# Surrogate-model predictions for materials that may not exist

[ML-r2SCAN meta-GGA] V4SiC2 (Cmcm), Vac_Si^0 defect, Si-rich: ΔE_f = 2.16 eV
[ML-r²SCAN+rVV10] cubic NaCl(100) deposited on orthorhombic Bi2Al4O9(001) (remark: this method failed a lab check): ideal work of separation (W_sep) = 0.24 J m-2
[ML-r2SCAN meta-GGA] Cs3K7BaSb4 (R3m) (remark: without LO-TO splitting): ω_max(Γ) = 136 cm^-1
[ML-r²SCAN+rVV10 with HSE06 band edges] cubic ScS(100) deposited on monoclinic AlNbO4(001) (remark: this method failed a lab check): Schottky barrier to the conduction band = 0.19 eV